Cmcm Pd₃S(001)/Pnma germanium monosulfide (100) stack by ML-r2SCAN+rVV10 (remark: this method failed a lab check) -> interfacial work of separation 1.5 J m⁻²
I4̄2d cadmium germanium arsenide (110)/F4̄3m cadmium telluride (100) stack, fit 2 by ML-r2SCAN+rVV10 (remark: this method failed a lab check) -> interfacial work of separation 0.5 J m⁻²
Cmcm zirconium disilicide (021)/Pnma chrome carbide (100) stack, fit 4 by ML-r2SCAN+rVV10 (remark: this method failed a lab check) -> interfacial work of separation 3.8 J m⁻²
P4/nmm Bi₂OS₂(001)/P3̄m1 SrMg₂As₂(101̄1) stack by ML-r2SCAN+rVV10 (remark: this method failed a lab check) -> interfacial work of separation 0.6 J m⁻²
R-3m As(0001) on Cmc21 WP2(111) by ML-r2SCAN+rVV10 (remark: this method failed a lab check) -> interfacial work of separation 1.1 J m⁻²
I4/m Nb21S8(110) on Fm-3m Cu(111) by ML-r2SCAN+rVV10 (remark: this method failed a lab check) -> interfacial work of separation 3.3 J m⁻²
Pnma titanium monosilicide (001)/F4̄3m boron arsenide (110) stack by ML-r2SCAN+rVV10 (remark: this method failed a lab check) -> interfacial work of separation 1.9 J m⁻²
P6₃mc aluminum nitride (101̄0)/Cc dicopper tin trisulfide (010) stack by ML-r2SCAN+rVV10 (remark: this method failed a lab check) -> interfacial work of separation 1.6 J m⁻²
P6/mmm vanadium diboride (101̄1)/P6₃/mmc Nb₄AlC₃(0001) stack by ML-r2SCAN+rVV10 (remark: this method failed a lab check) -> interfacial work of separation 4.4 J m⁻²
Fm3̄m vanadium nitride (100)/P3₁21 barium zincate (0001) stack by ML-r2SCAN+rVV10 (remark: this method failed a lab check) -> interfacial work of separation 1.6 J m⁻²
Fd-3m SrPd2(111) on I4/mmm BaO2(001) by ML-r2SCAN+rVV10 (remark: this method failed a lab check) -> interfacial work of separation 2.3 J m⁻²
Cmcm tantalum monoboride (010)/F4̄3m copper(I) iodide (110) stack by ML-r2SCAN+rVV10 (remark: this method failed a lab check) -> interfacial work of separation 2.3 J m⁻²
Cmm2 V₂MoO₈(010)/P3̄m1 zirconium diselenide (0001) stack by ML-r2SCAN+rVV10 (remark: this method failed a lab check) -> interfacial work of separation 0.3 J m⁻²
Amm2 barium titanate (010)/C2/c yttrium orthosilicate (111̄) stack by ML-r2SCAN+rVV10 (remark: this method failed a lab check) -> interfacial work of separation 1.6 J m⁻²
P6̄m2 indium monoselenide (0001)/P6/mmm lithium nitride (101̄0) stack by ML-r2SCAN+rVV10 (remark: this method failed a lab check) -> interfacial work of separation 0.4 J m⁻²
Pnma yttrium orthoaluminate (110)/Fddd RuGa₂(010) stack by ML-r2SCAN+rVV10 (remark: this method failed a lab check) -> interfacial work of separation 1.5 J m⁻²